{"formula": "AlGaAs₂ (001) [zincblende (100)] covered by Ir (100), lattice match 3", "xc": "ML-r2SCAN+rVV10", "remark": "this method failed a lab check", "work of separation (WoS) [J/m^2]": 3.12}
{"formula": "GaP (110) covered by AuSn₄ (001)", "xc": "ML-r2SCAN+rVV10", "remark": "this method failed a lab check", "work of separation (WoS) [J/m^2]": 0.83}
{"formula": "ZnSe (110) covered by NbAs₂ (101̄)", "xc": "ML-r2SCAN+rVV10", "remark": "this method failed a lab check", "work of separation (WoS) [J/m^2]": 0.41}
{"formula": "Sc₅Ge₃ (101̄0) covered by TaN (101̄0) [P6̄2m]", "xc": "ML-r2SCAN+rVV10", "remark": "this method failed a lab check", "work of separation (WoS) [J/m^2]": 3.97}